Estimates, from a fitted model

# ML-estimated a-axis length [Å]; ML-estimated Debye temperature [K]; ML-estimated highest phonon frequency [cm-1]; ML-estimated elastic modulus E [GPa]
TbMnO (P63mc), 4.16 370 411 160
In0.1164Ga0.0036Cu0.58Sn0.3 (P63/mmc), 5.78 260 220 100
Pr2Mo2O7 (Fd-3m), 10.2 470 710 190
Li2AgAs (F-43m), 6.30 300 325 80
KMgBe2B2Se6F (P63/m), 7.9 240 1024 42
K2NaCoF6 (Fm-3m), 8.6 380 550 62
TbSi2Ru3 (P6/mmm), 5.71 420 425 240
AgCoS2 (P-3m1), 3.47 270 402 80
Ba9Yb2Ge6O24 (R-3), 9.3 340 832 110
La0.59Y0.41Ta5 (P6/mmm), 7.4 220 219 140
SrGa8Pd3 (R-3m), 7.9 270 224 100
Lu3Co4B4C3 (I4/mmm), 3.56 420 1117 240
SrEu2Ge2O7 (P-421m), 7.8 350 772 100
HfCdCo2 (Fm-3m), 5.99 340 237 190
Nb4CrSiB2 (I4/mcm), 5.83 580 604 370
Na6CdTe4 (P63mc), 9.3 180 192 26